InAlF6 (R-3), (01-12) surface, from the bulk band edges
functional: ML-r2SCAN+U
CBM depth below vacuum: 5.44 eV

orthorhombic Cu2 Mg3 O5 (Immm, No. 71), (110) slab, from the bulk band edges
functional: ML-r²SCAN
CBM depth below vacuum: 3.53 eV

cubic Ce2 O7 Y2 (Fd-3m, No. 227), (310) slab, from the bulk band edges
functional: ML-r²SCAN
CBM depth below vacuum: 3.54 eV

Na4CdP2 (R-3m), (0001) surface, from the bulk band edges
functional: ML-r2SCAN+rVV10
CBM depth below vacuum: 1.99 eV

LiYMo3O8 (P3m1), (11-20) surface, from the bulk band edges
functional: ML-r2SCAN+U
CBM depth below vacuum: 3.64 eV

monoclinic Ca4 Ni1 O5 (C2/m, No. 12), (101) slab, from the bulk band edges
functional: ML-HSE06
CBM depth below vacuum: 0.24 eV

tetragonal O7 Sr3 Ti2 (I4/mmm, No. 139), (112) slab, from the bulk band edges
functional: ML-HSE06
CBM depth below vacuum: 2.73 eV

orthorhombic dibarium silicide (Ba2Si) (Pnma, No. 62), (100) slab, from the bulk band edges
functional: ML-r²SCAN
CBM depth below vacuum: 1.61 eV

monoclinic O23 Sr8 (P2/c, No. 13), (010) slab, from the bulk band edges
functional: ML-r2SCAN+U
CBM depth below vacuum: 3.29 eV

HoMo2SbO9 (C2/c), (110) surface, from the bulk band edges
functional: ML-HSE06
remark: 4f levels left out
CBM depth below vacuum: 4.03 eV

monoclinic Ba1 Pb5 S6 (C2/m, No. 12), (11-1) slab, from the bulk band edges
functional: ML-r2SCAN+rVV10
CBM depth below vacuum: 3.29 eV

monoclinic La2 O4 Zn1 (C2/m, No. 12), (100) slab, from the bulk band edges
functional: ML-r²SCAN
CBM depth below vacuum: 2.14 eV

Pr(CrO4)Cl (P21/c), (10-1) surface, from the bulk band edges
functional: ML-r²SCAN
remark: 4f levels left out
CBM depth below vacuum: 5.72 eV

orthorhombic B1 Co1 O3 (Pna2_1, No. 33), (010) slab, from the bulk band edges
functional: ML-HSE06
CBM depth below vacuum: 5.51 eV

rhombohedral nickel stannate (NiSnO3) (R-3, No. 148), (0001) slab, from the bulk band edges
functional: ML-r²SCAN
CBM depth below vacuum: 3.61 eV

orthorhombic Ag2 Au1 Ga1 In2 S6 (P2_12_12_1, No. 19), (101) slab, from the bulk band edges
functional: ML-r2SCAN+rVV10
CBM depth below vacuum: 4.84 eV

monoclinic bismuth sulfide (Bi2S3) (P2_1/m, No. 11), (011) slab, from the bulk band edges
functional: ML-HSE06
CBM depth below vacuum: 4.18 eV

orthorhombic sodium thioarsenate (Na3AsS4) (Pmn2_1, No. 31), (010) slab, from the bulk band edges
functional: ML-HSE06
CBM depth below vacuum: 2.60 eV

cubic Ge1 Pt1 Ti1 (F-43m, No. 216), (110) slab, from the bulk band edges
functional: ML-HSE06
CBM depth below vacuum: 3.28 eV

AuTa3O8 (P21/c), (100) surface, from the bulk band edges
functional: ML-HSE06
CBM depth below vacuum: 4.18 eV

monoclinic Bi1 La2 O9 Rb9 (Cm, No. 8), (11-1) slab, from the bulk band edges
functional: ML-HSE06
CBM depth below vacuum: -0.18 eV

orthorhombic As4 Ba3 (Fdd2, No. 43), (010) slab, from the bulk band edges
functional: ML-r2SCAN+rVV10
CBM depth below vacuum: 2.54 eV

orthorhombic In1 P1 S3 (Pnma, No. 62), (100) slab, from the bulk band edges
functional: ML-HSE06
CBM depth below vacuum: 4.60 eV

tetragonal Ga1 Pt2 Sb1 Sc2 (I-42d, No. 122), (110) slab, from the bulk band edges
functional: ML-HSE06
CBM depth below vacuum: 3.16 eV

BaO2 (I4/mmm), (001) surface, from the bulk band edges
functional: ML-r²SCAN
CBM depth below vacuum: 1.94 eV

monoclinic sodium iron double tungstate (NaFeW2O8) (C2/c, No. 15), (001) slab, from the bulk band edges
functional: ML-HSE06
CBM depth below vacuum: 4.59 eV

monoclinic As2 O11 Sr1 Ta2 (Cm, No. 8), (001) slab, from the bulk band edges
functional: ML-HSE06
CBM depth below vacuum: 1.76 eV

monoclinic Ag1 In1 Mg1 S3 (Cm, No. 8), (110) slab, from the bulk band edges
functional: ML-r2SCAN+rVV10
CBM depth below vacuum: 4.62 eV

SrZn4Hg4O9 (Cm), (001) surface, from the bulk band edges
functional: ML-r²SCAN
CBM depth below vacuum: 4.27 eV

orthorhombic Cd1 Mg1 S2 (Pmn2_1, No. 31), (010) slab, from the bulk band edges
functional: ML-HSE06
CBM depth below vacuum: 3.82 eV

monoclinic As5 Cd1 Cu1 Si3 (C2, No. 5), (130) slab, from the bulk band edges
functional: ML-HSE06
CBM depth below vacuum: 3.91 eV

orthorhombic Ba1 Ca1 Cu2 O4 (Ama2, No. 40), (011) slab, from the bulk band edges
functional: ML-r2SCAN+rVV10
CBM depth below vacuum: 2.90 eV